To the reader: each result here is what a machine-learned model estimates the named functional would give, not a calculation or measurement. Some random noise has been added.

With exchange and correlation described by ML-predicted r2SCAN, the interfacial work of separation (both surfaces relaxed, impurity retained by the one that binds it more strongly) for an interface holding F at 0.15 monolayer coverage between Cd(0001) and B-terminated Ta2B(001) (remark: not checked against measurements) is 1.1 J/m^2.
Within ML-predicted r2SCAN, the interface segregation energy (referenced to the dopant inside the semiconductor, negative if the best interface site attracts it) for Hf at an interstitial site at the junction of VIr and SiGe(001) (remark: an idealized interface) comes to -3.0 eV.
[ML-predicted r2SCAN] The relaxed separation work for an interface holding 3.5e14 atoms/cm² of F between TiN(001) and TiSi-terminated Ti5Si3(0001) (remark: not checked against measurements) is about 0.5 J/m^2.
Modelling the Al3Sc(111)-on-B-terminated HfB2(0001) interface carrying 4.5 Cr atoms per square nanometre (remark: not checked against measurements) with ML-predicted r2SCAN, one finds that the film-substrate work of separation (including relaxation, with the impurity remaining on the surface where it is more stable) is about 2.83 J/m^2.
Question: For the Rh(001)/polar orthorhombic hafnia-structured HfO2(100) interface after the addition of C at a dose of 7.9e14 cm^-2 (remark: not checked against measurements), what is the work of separation (relaxed separated slabs minus the joined interface, per unit area, with the impurity on its preferred side) in ML-predicted r2SCAN? Answer: 0.1 J/m^2.
Using ML-predicted HSE06, we find that the binding energy (positive if they attract) (between neutral defects) for a defect pair of a Nb interstitial and an As-for-N substitution (Nbᵢ–As_N) in wurtzite aluminium nitride (P6₃mc) is 1.3 eV.
The ML-predicted r2SCAN number for the segregation energy (best interface site versus semiconductor bulk, negative values favour pile-up) of an interstitial Al atom at the interface of SiGe(001) with an overlayer of ZrIr2 (relaxed from COD 1522490) (remark: an idealized interface) is -3.73 eV.
ML-predicted HSE06 binding energy (positive if they attract) (between neutral defects) for the iron interstitial adjacent to a beryllium-for-copper substitution (Fe_i–Be_Cu) in Cu2O (Pn-3m): about 1.5 eV.
We consider the nearest-neighbour pair of an empty W lattice site and the Fe_W substitutional defect in ML WS2 (remark: all defects neutral), for which the ML-predicted HSE06 pairwise binding energy is 0.97 eV.
With exchange and correlation described by ML-predicted HSE06, the complex binding energy (neutral pair from neutral constituents, positive = bound) for the Ag interstitial paired with the Zr interstitial in zinc-blende SiGe (an ordered alloy) is 0.7 eV.
Within the ML-predicted r2SCAN+rVV10 approximation, the interfacial work of separation for Os(0001) on rutile-structured TiO2(100) with 5.9e14 B atoms per square centimetre trapped beneath the film (remark: this method failed a lab check: a work of adhesion's change between two substrates) takes the value about 2.0 J/m^2.
If you need the interface segregation energy for an extra Cl atom between lattice sites at the Si(110) face beneath a layer of Sr (fcc) (remark: an idealized interface), ML-predicted r2SCAN gives about -7.2 eV.
When an interstitial H atom at the interface between BaSi6 and Si(001) (remark: an idealized interface) is treated with ML-predicted r2SCAN, the best-site segregation energy is about -1.0 eV.
The ML-predicted HSE06 number for the trap binding energy (last interstitial only, all species neutral, positive if trapped) of diamond cubic Si (Fd-3m) containing Pt at an interstitial site attached to the dopant-decorated vacancy Sn3V is 2.5 eV.
For a monovacancy with three Bi and one C substituted in its first shell in α-germanium (remark: all defects neutral), the total cluster binding energy expected from ML-predicted HSE06 is about 5.2 eV.
The value we adopt for the ML-predicted HSE06 binding energy (positive if they attract) (between neutral defects) of a titanium–tungsten defect pair (Ti_i–W_Si) in 4H-silicon carbide (P6_3mc) is 3.3 eV.
